# A fitted model's guesses for known or invented materials (not simulated directly)

* Sr4As2O (space group I4/mmm, tetragonal): ML-r2SCANh electronic permittivity 6.38
* Rb3RuF6 (space group P-1, triclinic), (101) surface: ML-r2SCAN ionization energy 3.34 eV
* YAu4Zn (space group Cmmm, orthorhombic), (010) surface: ML-RPBE adsorption energy of H by RPBE 0.28 eV
* Cu2ReCl6 (space group C2/m): ML-r2SCAN+rVV10 shear modulus 10.0 GPa
* TaSn3 (space group P4/nmm, tetragonal): ML-r2SCAN+D4 formation energy 0.11 eV/atom
* crystalline Ti3NiN4/ZrO2, with 2 interfacial O atoms per nm²: ML-r2SCAN (remark: a learned potential made the glass; this method failed a lab check) effective work function 4.27 eV
* Ni3PSe4 (space group Cc, monoclinic): ML-r2SCAN (remark: without LO-TO splitting) highest zone-center phonon frequency 420 cm-1
* PbZrO3/LaAlO3 heterostructure grown on K0.5Na0.5NbO3(001): an ML model of a dielectric-dependent hybrid + spin-orbit coupling (remark: this method failed a lab check) hole barrier from the first layer into the second 0.81 eV
* ordered Mg0.5Cd0.5Se (space group P-4m2, tetragonal), Eu(Cd), in the growth that favours it most: ML-r2SCAN+rVV10 with HSE06 band edges (remark: further charges may be stable) formation energy with Fermi level in mid gap 1.17 eV
* CaMg3Ta2N6 (space group C2/m, monoclinic): ML-r2SCAN estimated band gap 1.23 eV
* cubic GaN(110) on an orthorhombic BaZnF4(010) substrate: ML-r2SCAN+rVV10 with HSE06 band edges valence offset (film less substrate) 3.77 eV
* Na3PoF (space group Pm-3m), interstitial H: an ML model of the study of a defect (r2SCAN+rVV10, against HSE06's band edges, with one trapped carrier's self-interaction removed) (remark: further charges may be stable) defect's formation energy in mid-gap, under the growth that favours it 2.01 eV